These calculated values have been blurred a little, so none is exact.

The table lists the approximate HSE06 complex binding energy (positive if bound) for neutral defects for Ga replacing Zn next to Ga replacing Zn (Ga(Zn)–Ga(Zn)) in wurtzite ZnO (P6_3mc) as -0.25 eV.
The approximate HSE06 complex binding energy (positive if bound) for neutral defects for a Si-on-C antisite defect next to S replacing C (Si(C)–S(C)) in 4H-SiC is about -0.2 eV.
When Cd replacing In next to Be replacing In (Cd(In)–Be(In)) in zincblende InP (F-43m) (remark: the host may rearrange around Be_In–Cd_In(0)) is treated with approximate HSE06, the complex binding energy (positive if bound) for neutral defects is about 0.4 eV.
Entry for an interstitial H atom next to substitutional Ge (H(i)–Ge(C)) in cubic diamond (C) (remark: Ge_C–H_i(0) is lower with its parts further apart): approximate HSE06 complex binding energy (positive if bound) for neutral defects = about -0.6 eV.
Next is the Ga vacancy next to B replacing Ga (V(Ga)–B(Ga)) in hexagonal GaN (remark: B_Ga–v_Ga can rearrange into a lower defect), where approximate HSE06 puts the complex binding energy (positive if bound) for neutral defects at 0.16 eV.
